monolayer PtTe2 on ZrTe2 by ML-r2SCAN+rVV10 -> unrelaxed work of adhesion 0.3 J/m²
monolayer α-In2Se3 (octahedral In down) on ZrN(100) by ML-r2SCAN+rVV10 -> unrelaxed work of adhesion 2.0 J/m²
single-layer bismuth telluride on a platinum(100) electrode by ML-r2SCAN+rVV10 -> unrelaxed work of adhesion 2.5 J/m²
monolayer MoTe2 on 1T-TaSe2 by ML-r2SCAN+rVV10 -> unrelaxed work of adhesion 0.3 J/m²
single-layer tin monosulfide on an iridium oxide (110) electrode by ML-r2SCAN+rVV10 -> unrelaxed work of adhesion 2.6 J/m²
single-layer germanium selenide on a ruthenium(0001) electrode by ML-r2SCAN+rVV10 -> unrelaxed work of adhesion 2.5 J/m²
single-layer platinum ditelluride on a nickel disilicide (111) electrode by ML-r2SCAN+rVV10 -> unrelaxed work of adhesion 0.8 J/m²
single-layer hafnium disulfide on a molybdenum(110) electrode by ML-r2SCAN+rVV10 -> unrelaxed work of adhesion 2.1 J/m²
single-layer hafnium disulfide on a zirconium ditelluride electrode by ML-r2SCAN+rVV10 -> unrelaxed work of adhesion 0.2 J/m²
single-layer tin selenide on a vanadium(110) electrode by ML-r2SCAN+rVV10 -> unrelaxed work of adhesion 4.4 J/m²
monolayer TiS3 on Au(100) by ML-r2SCAN+rVV10 -> unrelaxed work of adhesion 0.7 J/m²
single-layer platinum diselenide on a CuZn(110) electrode by ML-r2SCAN+rVV10 -> unrelaxed work of adhesion 0.9 J/m²